The numbers that follow are not calculations or measurements: all are machine-learned estimates of what the specified method would give. Some random noise has been added.

If ML-estimated HSE06 is used for a single Zr interstitial with one P atom in place of a host O atom as its nearest neighbour in cuprite Cu2O, the resulting pair binding strength (energy by which the neutral pair lies below its separate neutral constituents) is 1.3 eV.
The value we adopt for the ML-estimated HSE06 pair stabilization energy (energy saved by combining two neutral defects into a neutral complex) of an extra Sc atom between lattice sites directly beside substitutional C on the O site in fluorite CeO2 is 2.2 eV.
If ML-estimated HSE06 is used for substitutional Al on the Sn site and the Hf_Sn substitutional defect side by side in SnO2 (P42/mnm), the resulting pair binding energy (energy of the isolated neutral defects minus that of the neutral pair) is about 0.5 eV.
At the ML-estimated HSE06 level, the defect-defect binding energy for Mn occupying one Sn site directly beside one Y atom in place of a host Sn atom in SnO (remark: all defects neutral) is 0.6 eV.
For As at a site normally held by O and the C_i defect on neighbouring sites in ZrO2, the neutral-state binding energy expected from ML-estimated HSE06 is 1.42 eV.
The ML-estimated HSE06 prediction for the defect binding energy (pair and separate parts all uncharged, positive means bound) of the first-neighbour pair formed by one Ti atom in place of a host Si atom and the Fe_i defect in 4H-SiC is about 1.1 eV.
The ML-estimated HSE06 binding energy (cost of moving the two defects far apart, all species neutral) for a pair of adjacent defects in HfSiO4 (I41/amd) comprising Cd on the Hf sublattice and vanadium substituting for Si is 5.8 eV.
ML-estimated HSE06 predicts the neutral-pair binding energy for zinc-blende BAs with Ti at an interstitial site sitting right next to Sn on the B sublattice to be about -0.42 eV.
When the nearest-neighbour pair of an extra Na atom between lattice sites and the Si_Se substitutional defect in ZnSe is treated with ML-estimated HSE06, the neutral complex binding energy is 1.79 eV.
Method: ML-estimated HSE06; property: complex binding energy (sum of the two neutral formation energies minus that of the neutral pair); structure: C on the Sc sublattice and the Pt_Sc substitutional defect on neighbouring sites in Sc2O3; value: 0.56 eV.
In this work, the binding energy (drop in energy from two distant neutral defects to one neutral pair) for B on the Al sublattice next to Ga at a site normally held by Al in AlAs (F-43m) at the ML-estimated HSE06 level is 0.3 eV.
Our ML-estimated HSE06 estimate of the association energy (energy released on pairing, with all species neutral) for Sr substituting for Al and Te occupying one O site in adjacent positions in the α-Al2O3 lattice is 1.29 eV.
The ML-estimated HSE06 value of the pair dissociation energy (energy needed to split the neutral pair into isolated neutral defects) for the Bi_O substitutional defect and one Pd atom in place of a host Ce atom on neighbouring sites in CeO2 (Fm-3m) is 4.8 eV.
The entry for the nearest-neighbour pair of an empty O lattice site and the Hf_Ti substitutional defect in rutile TiO2 records the ML-estimated HSE06 association energy (energy released on pairing, with all species neutral) as 0.28 eV.
Evaluating the binding energy (energy released when two neutral defects form a neutral pair) for a vacancy on the O sublattice as a nearest neighbour of W on the Al sublattice in Al2O3 (R-3c) with ML-estimated HSE06 gives 2.11 eV.
The table lists the ML-estimated HSE06 pair binding energy (neutral charge states, negative if unbound) for the nearest-neighbour pair of an extra Ni atom between lattice sites and a single Cl interstitial in bulk 2H-MoS2 as 1.04 eV.
System: Ta at a site normally held by Ce and one Zr atom in place of a host Ce atom in adjacent positions in the CeO2 lattice (remark: all defects neutral); functional: ML-estimated HSE06; pairwise binding energy: 1.13 eV.
